Estimates, from a fitted model

# ML-estimated band gap [eV]; ML-estimated fusion temperature [kelvin]; ML-estimated linear thermal expansion coefficient [ppm/°C]
Bi3Ca3La 0.11 1600 15.5
Al0.88Mn0.12N [P63mc] 5.0 2400 4.1
Te2TlY 1.0 1500 17.1
CoLa2O6Pb 1.2 1800 11.3
CsCuHfSe3 1.1 1400 19.0
Dy10OS14 2.7 1900 11.3
B4GdO12Sc3 6.2 1800 5.0
Sb4Sn2Sr3 0.32 1200 15.8